Compound, Space group, Case, Theory, Remark, Result
Sc2Co21B6, "Fm-3m, no. 225", (111) slab, ML-DFT-r2SCAN, -, specific surface energy 2.35 J/m2
amorphous B80Fe20 oxide, -, -, ML-DFT-r2SCAN, a learned potential made the glass, DC dielectric constant 4.93
Co2MgSc, "P4mm, no. 99", -, "ML-r²SCAN, from the Fermi surface", -, directionally averaged Drude plasma energy 3.51 eV
Y3Ti2SiSbO13, "P213, no. 198", temperature: 300, ML-DFT-r2SCAN, -, mean κ_lat at 300 K with no phonon–isotope scattering (r2SCAN phonon BTE) 1.75 W/(m K)